* Sm6CrS12 in R-3: ML-r2SCAN bulk modulus 69 GPa